Estimates from a network trained on simulations (not simulated directly):

At the ML-r2SCAN meta-GGA level, Sc$_2$Ir$_2$BC (P$\bar{4}$m2) shows a Young's modulus (Y) of 210 GPa. At the ML-r2SCAN meta-GGA level, Nd2Bi2Sb2P2Ir (P1) shows a Young's modulus (Y) of 94 GPa.